Task: estimate the ML-DFT-r2SCAN result for a (210)-oriented ordered In0.75Al0.25N surface (Pmn21, No. 31).
Answer: surface energy σ 1.65 J/m^2

Q: What does ML-r²SCAN+D4 give for a (201)-oriented Zn3Si4Te3S3 surface (Pnma, No. 62)?
A: The surface energy σ is 0.45 J/m^2.